Machine-learning estimates, not calculations

Task: estimate the surrogate HSE06 result for an Y_Hf-Ag_Hf pair in monoclinic hafnium oxide (remark: shallow levels aren't counted).
Answer: (3-/4-) transition level below the conduction band 3.37 eV